Machine-learning estimates, not calculations

[ML-predicted HSE06] α-Al2O3 [R-3c], single La atom replacing Al immediately neighbouring the Ta_Al substitutional defect (remark: shallow levels aren't counted): transition level below conduction band (0/-1) = 0.93 eV
[estimated HSE06] CuAu-type InGaAs2, single Ti atom replacing Ga next to the As interstitial, an ordered alloy (remark: shallow levels aren't counted): ε(+2/+1) measured down from the conduction band edge = 0.2 eV
[estimated HSE06] antiferrodistortive SrTiO3, one Be atom in place of a host Ti atom and the Zr-on-Ti substitution on neighbouring sites (remark: shallow levels aren't counted): transition level below conduction band (+1/0) = 2.91 eV
[ML-estimated HSE06] monoclinic HfO2, complex of yttrium substituting for hafnium and interstitial nitrogen (remark: shallow levels aren't counted): distance of the +2/+1 level below the conduction band = 4.45 eV
[estimated HSE06] germanium, F on Ge's site next to interstitial F (remark: shallow levels aren't counted): charge transition level (+2/0) below the conduction band minimum = 0.27 eV
[estimated HSE06] cubic diamond (C), single Ca atom replacing C in the first coordination shell of substitutional O on the C site (remark: shallow levels aren't counted): E_C − ε(+2/+1) = 4.81 eV
[ML-predicted HSE06] 4H-SiC, Cl on Si's site next to N on C's site (remark: shallow levels aren't counted): +3/+2 thermodynamic level below the CBM = 2.85 eV
[ML-HSE06] rutile GeO2, single As atom replacing O next to a single Mg atom replacing Ge (remark: shallow levels aren't counted): transition level below conduction band (-2/-3) = 0.35 eV